## TiNb₃In₂C₂ (#164)
ML-r2SCAN meta-GGA results
reflectance (550 nm): 49.5 %